Estimated by a model fitted to DFT

compound & theory & W_sep [J m⁻²] \\
\hline
film of TaB2 (0001) on PdTe2 (0001) & ML-predicted r²SCAN+rVV10 & 2.74 \\